Surrogate-model predictions for possibly hypothetical materials:

When AlAcN$_2$ (No. 26) is calculated with ML-r²SCAN, the static dielectric constant is 23.